Rough figures, taken from calculations and perturbed at random

compound; case; theory; complex binding energy for total charge -1 [eV]
polar orthorhombic HfO2; Ti_Hf-Zr_Hf pair; approximate HSE06; 0.19